Te-Ge-Se-S glass (21 at.% Ge, 15 at.% Se and 9 at.% S, balance Te) by ML-r²SCAN+rVV10 (remark: a learned potential made the glass) -> volumetric mass density 4.96 g/cm3
tetragonal TiPt6Au (P4/mmm) by ML-DFT (r2SCAN) -> electron-phonon resistivity at 300 K 18.7 uOhm cm